{"formula": "rhombohedral BeC₄N₆", "sg": "R3̄m, #166", "xc": "ML-r2SCAN+rVV10", "predicted gap slope with log volume [eV]": 3.18}
{"formula": "monoclinic Te₃O(OH)₂Cl₂", "sg": "C2/m, #12", "xc": "ML-r2SCAN meta-GGA", "predicted gap slope with log volume [eV]": 0.85}
{"formula": "triclinic Pr₄V₅F₄O₂₂", "sg": "P1̄, #2", "xc": "ML-r2SCAN+U", "remark": "4f levels left out", "predicted gap slope with log volume [eV]": 0.25}
{"formula": "trigonal Sr₄Ca₄ZnTe₃Se₆", "sg": "P3̄m1, #164", "xc": "ML-r2SCAN+rVV10", "predicted gap slope with log volume [eV]": 1.51}